Predictions of a model fitted to DFT for real and hypothetical materials:

We ran ML-r2SCAN+rVV10 on CdGaICl<sub>4</sub>(10-1) surface (space group C2/m) and found that its valence band maximum below the vacuum level is 7.2 eV. We ran ML-r2SCAN+rVV10 with HSE06 band edges on the tetragonal HfO<sub>2</sub>(101)/BP(110) interface and found that its valence band offset ΔE<sub>v</sub> (positive if lower in BP) is -3.5 eV. When Zn on Be's site in BeO (space group P63mc) is calculated with ML-PBE0 (remark: further charges may be stable), the trap level E<sub>t</sub> − E<sub>v</sub> (0/−) is 7.9 eV. When the NaCl(100)/ZnGa<sub>2</sub>O<sub>4</sub>(110) interface is calculated with ML-r2SCAN+rVV10 with HSE06 band edges, the valence band offset ΔE<sub>v</sub> (positive if lower in ZnGa<sub>2</sub>O<sub>4</sub>) is -0.1 eV. We ran ML-r2SCAN+rVV10 with HSE06 band edges on the trigonal boria-structured B<sub>2</sub>O<sub>3</sub>(01−11)–Ir(111) interface and found that its electron barrier height is 4.0 eV. We ran ML-RPBE on a (10-17)-oriented surface of lithium aluminate (LiAlO<sub>2</sub>) (space group R-3m) and found that its H adsorption energy (RPBE) is 1.7 eV. We ran an ML model of the study of adsorption in HSE06 (starting from r2SCAN's structures) on the (10-10) surface of Sc2MgAu3 (space group P63/mmc) and found that its HSE06 adsorption energy of OH is -2.3 eV. When Cr<sub>7</sub>In<sub>6</sub>B<sub>28</sub> (space group P6/m) is calculated with ML-DFT (r2SCAN), the ΔH<sub>f</sub> is -0.1 eV per atom. When the RuSb<sub>2</sub>(110)/RbNdS<sub>2</sub>(0001) interface is calculated with ML-r2SCAN+rVV10 with HSE06 band edges (remark: 4f levels left out), the valence band offset ΔE<sub>v</sub> (positive if lower in RbNdS<sub>2</sub>) is -0.2 eV. When BeAs<sub>2</sub>F<sub>12</sub> (space group C2) is calculated with ML-r2SCAN+rVV10 (remark: without LO-TO splitting), the top zone-centre optical mode is 894 cm^-1. We ran ML-r2SCAN+rVV10 on AgInGeSe<sub>4</sub> (space group I-4) (temp. 300 K) and found that its isotopically pure lattice thermal conductivity is 1.9 W/mK. When a neutral missing aluminum atom in NbZnGaAl (space group I-4m2) (in the aluminum-rich limit) is calculated with ML-DFT (r2SCAN), the formation energy E<sub>f</sub> is 2.3 eV.